* tetragonal Rb3Mg2Cl7 (I4/mmm, no. 139): ML-r2SCAN+rVV10 shifted to the HSE06 gap estimated onset above band gap 0.22 eV
* trigonal BiGeTaO6 (P312, no. 149): ML-r2SCAN shifted to the HSE06 gap estimated onset above band gap 0.58 eV
* orthorhombic CaLaCuSe3 (Cmcm, no. 63): ML-r2SCAN shifted to the HSE06 gap estimated onset above band gap 0.55 eV
* NaBe2ScF8 (C2/m): ML-r2SCAN shifted to the HSE06 gap estimated onset above band gap 0.12 eV